# Learned estimates of DFT results for materials that may not exist (not calculations)

| compound | space group | method | reflectivity at 450 nm [%] |
|---|---|---|---|
| HfZr3Cu2 | P4mm | ML-r²SCAN | 56.4 |
| In10CoNiPd4Rh4 | P4/mmm | ML-r²SCAN | 43.2 |
| Ni2Ir | Immm | ML-r²SCAN | 68.1 |
| Ti2SSb | Cmcm | ML-r2SCAN+rVV10 | 44.4 |
| Lu7Zr5FeAu28 | Imm2 | ML-r²SCAN | 47.0 |
| Zr2Pt5AlB2 | P4/mbm | ML-r²SCAN | 45.8 |
| MnRuAl3 | I4mm | ML-r²SCAN | 47.2 |
| La8Zn24CdFe7 | P312 | ML-r²SCAN | 58.4 |
| Ba2Ca3Ge7 | R3m | ML-r²SCAN | 45.6 |
| Nb2Au9Zn | P4/mmm | ML-r²SCAN | 50.1 |
| Ta7Nb13Ga6Pt2 | P3m1 | ML-r²SCAN | 54.6 |
| RuGeGaZn | Pmmm | ML-r²SCAN | 43.5 |
| Ba2Sr2In7HgP2Pt2 | Pmm2 | ML-r²SCAN | 49.4 |
| Ti5MoC2N4 | P-3m1 | ML-r²SCAN | 31.1 |
| Ba2Zn2Sn | Cmmm | ML-r²SCAN | 46.6 |
| SrAuInAl | Cmc21 | ML-r²SCAN | 56.8 |
| ScAg2Zn | F-43m | ML-r²SCAN | 37.5 |
| Hf5AlPb3 | P63/mcm | ML-r²SCAN | 47.7 |
| AlSnPd2Au | P63mc | ML-r²SCAN | 52.8 |
| La2IrAlC | P4/mmm | ML-r²SCAN | 49.3 |
| ScMn4Sn2Si4 | I-42m | ML-r²SCAN | 49.0 |
| Sr2LaSb4Pt4Se | P42/n | ML-r²SCAN | 39.4 |
| SrAuCa | C2/m | ML-r²SCAN | 62.6 |
| YAgGa2 | Pm | ML-r²SCAN | 57.3 |
| Sm3TlC | Pm-3m | ML-r²SCAN | 49.0 |
| Mn5Ni5Ga2 | Amm2 | ML-r²SCAN | 49.1 |
| Sr3CaGe6Rh2 | Cmmm | ML-r²SCAN | 41.4 |
| TaAg2Cu2 | C2/m | ML-r²SCAN | 51.3 |
| ZrPrCuGe3 | P1 | ML-r²SCAN | 49.7 |
| Rh2Zn3Si6 | Cmcm | ML-r²SCAN | 51.7 |
| ScHfAl2 | Cmmm | ML-r²SCAN | 48.9 |
| Ti3Ga4FeBi6Rh8 | Pm | ML-r²SCAN | 53.2 |